Provenance: each value below was estimated by a machine-learned model emulating the named method, and none was calculated or measured. Some random noise has been added.

This section concerns LaGe on Si(110) with Ru at an interstitial site at the interface (remark: an idealized interface), whose dopant segregation energy (best interface site relative to the semiconductor interior, negative if the interface is preferred) in ML-estimated DFT (r2SCAN) is -3.12 eV.
With the ML-estimated hybrid DFT (HSE06) functional, the binding energy (positive if they attract) (between neutral defects) for the F-In pair (F_O–In_La) in hexagonal La2O3 (P-3m1) works out to about 1.2 eV.
Going by ML-estimated hybrid DFT (HSE06), the attachment energy (one extra neutral interstitial joining a neutral cluster, positive if bound) for an extra Na atom between lattice sites trapped by a complex of one vacancy and two As on adjoining lattice sites in diamond cubic silicon should be 2.2 eV.
Next is an adsorbed Pd atom immediately neighbouring one Nb atom adsorbed on the sheet in MoTe2 monolayer, where ML-estimated hybrid DFT (HSE06) puts the neutral-state binding energy at 0.6 eV.
In ML-estimated DFT (r2SCAN), the best-site segregation energy associated with one Co atom in an interstitial position at the buried interface of Ir2Si-covered Si(111) (remark: an idealized interface) is about -1.65 eV.
The predicted interface segregation energy for P on a host lattice site where Y meets Si(110) (remark: an idealized interface), using ML-estimated DFT (r2SCAN), is -1.1 eV.
What does ML-estimated DFT (r2SCAN) give for the relaxed adhesion energy (work per area to split the interface, minimized over which surface keeps the impurity) of the interface between Mo(110) and Y2Si2O7(110) containing H at 5.0 atoms per nm² (remark: not checked against measurements)? 0.64 J m-2.
